interface between Pd(001) and SnO2(110) by ML-r2SCAN+rVV10 with HSE06 band edges => electron barrier 0.16 eV
WSi2 on AlGaAs2(001) by ML-r2SCAN => interface energy 2.10 J/m²
Mg3Ni3Sc2Y4 (No. 123) by ML-r2SCAN => plasma frequency 3.03 eV
InPo6Y3(110) surface (No. 36) by ML-r2SCAN => ionization energy 4.95 eV
amorphous As23Ge31Te46 by ML-r2SCAN+rVV10 (remark: a learned potential made the glass) => Young's modulus 25.2 GPa
In (I4/mmm), dilute Mo solute by ML-r2SCAN => heat of solution from its element 2.15 eV
Cd3Cs3S4Te4 (No. 61) by ML-r2SCAN+rVV10 => hole mass 2.77 m_e
Rb11SbTe4 (I4/m) by ML-HSE06 => predicted band gap 1.18 eV